Surrogate-model predictions

Compound & Space group & System & Theory & Remark & Result \\
\hline
wurtzite GaN & - & C_Ga substitutional defect and the Cr_i defect side by side & ML-predicted HSE06 & shallow levels aren't counted & charge transition level (+2/+1) below the conduction band minimum 1.39 eV \\
hexagonal La2O3 & P-3m1 & single C atom replacing La as a nearest neighbour of the Zn_La substitutional defect & estimated HSE06 & shallow levels aren't counted & -2/-4 level below the conduction band minimum 1.16 eV \\